We used a machine-learned model to estimate what the named method would give for every value below; these are not calculations or measurements. Some random noise has been added.

Using ML-predicted r²SCAN, we find that the segregation energy per atom (most stable interface position minus a position inside the semiconductor) for an interstitial gold atom at the interface of HfN (rock salt) on Si(100) (remark: an idealized interface) is -1.38 eV.
In the ML-predicted r²SCAN description of a single lithium interstitial at the interface between Zn (hcp) and Si(100) (remark: an idealized interface), the segregation energy (best interface site versus semiconductor bulk, negative values favour pile-up) is -1.0 eV.
Result for hydrogen at an interstitial site at the Si(111) face beneath a layer of Al (fcc) (remark: an idealized interface), ML-predicted r²SCAN level, dopant segregation energy: about -0.2 eV.
The short answer is that the ML-predicted r²SCAN interfacial segregation energy (energy at the preferred interface site, taking the semiconductor interior as zero) for an interstitial fluorine atom in the interfacial region of Cu/Si(100) (remark: an idealized interface) is -1.11 eV.
Here the solute segregation energy (energy with the dopant at its preferred interface site less that with it in the semiconductor) for an extra molybdenum atom between lattice sites at the interface between Cr$_3$Ga and Si(100) (remark: an idealized interface) is given by ML-predicted r²SCAN as -2.8 eV.
The predicted segregation energy (minimum dopant energy over interface sites minus its energy within the semiconductor) for tin on a host lattice site located at the Si(111)/HfNi$_2$Si$_2$ (relaxed from COD 1539240) boundary (remark: an idealized interface), using ML-predicted r²SCAN, is 0.1 eV.
The entry for beryllium occupying one Si site where WSi$_2$ meets Si(100) (remark: an idealized interface) records the ML-predicted r²SCAN segregation energy per dopant atom as -0.9 eV.
In this work, the best-site segregation energy (interface minus semiconductor interior) for the indium-on-Si substitution at the boundary between Si(111) and a film of PdCu$_3$ (remark: an idealized interface) at the ML-predicted r²SCAN level is about -1.6 eV.
Using ML-predicted r²SCAN, we find that the segregation energy per dopant atom for tin on the Si sublattice at the interface between Sc$_{0.6}$La$_{0.4}$O$_{1.5}$ and Si(100) (remark: an idealized interface; a learned potential made the glass) is -0.1 eV.
The ML-predicted r²SCAN data give the interfacial segregation energy for an extra copper atom between lattice sites at an interface site in the CaGe/Si(110) stack (remark: an idealized interface) as -1.52 eV.
ML-predicted r²SCAN predicts the interface segregation energy for fluorine at an interstitial site in the interfacial region of Ca$_5$Ge$_3$/Si(110) (remark: an idealized interface) to be -4.1 eV.
The energy of segregation (dopant at the optimal interface site minus dopant in the semiconductor) obtained with ML-predicted r²SCAN for an interstitial fluorine atom located at the SiGe(100)/Mg boundary (remark: an idealized interface) is -2.4 eV.
